Estimates, from a fitted model

# ML-estimated band gap [eV]; ML-estimated thermal conductivity [W/(m K)]
Zn1.57Ge0.43N2 [P63mc] | 2.3 17
MgLi2Ge | 0.9 3.4
ZnLa2SrO5 | 4.7 1.9
Ba10Mn6P13 | 0.66 1.8
ordered Ga0.5Al1.5S3 | 3.6 1.9
Nb4CaO4F14 | 4.6 1.2
K2.9Cs0.1Ga3Ge7Se20 | 2.3 0.71
Zn0.47Hg0.53Se | 0.76 1.1
GeS0.6Te1.4 | 1.0 1.6
YbNb0.98Ta0.02O4 | 4.8 3.3
InCsSi3O8 | 5.7 2.2
NdCs2NO5 [P21] | 4.1 0.8
double perovskite IrLuBa2O6 | 0.9 3.3
HgAgPSe3 | 1.8 0.47
BaNaO6P2 | 7.0 1.6
GaTe0.15S2.85 | 2.6 1.6
PrBa2Cl7 | 6.7 0.70
NdH10Si2Br3O3 | 4.9 1.1
Sr3F3BiS2.98O0.02 | 1.8 1.2
Ce2S2.9O0.1 | 1.7 1.4
KSm0.2Bi0.8Te2 | 0.59 0.53
ZnCuS4C4N4 | 3.0 2.2
Ga2InSb3 [Cc] | 0.47 6.8
K3CeP1.25Sb0.75S8 | 2.3 0.77
Li3RbBSbS5 | 2.7 0.9
In0.97Al0.03Te | 0.43 0.78
Rb0.6Cs2.4PW3O13 | 3.4 1.1
Zn3AsClO4 | 4.1 2.0
GdBSb2O7.2S0.8 | 3.7 1.7
In0.37Ga0.8As0.63P0.2 [R3m] | 1.0 3.2
CeTa2Se7 | 0.52 1.2
Mn0.46Zn0.54SiN2 | 3.8 11